Machine-learning estimates, not calculations

Compound	Functional	Remark	Interfacial work of separation [J m⁻²]
TaGe2 (0001)/AuI (001) junction	ML-predicted r²SCAN+rVV10	this method failed a lab check: work of separation	0.71
Fd-3m Lu2Ti2O7(100) on Pca21 HfO2(100)	ML-predicted r²SCAN+rVV10	-	2.35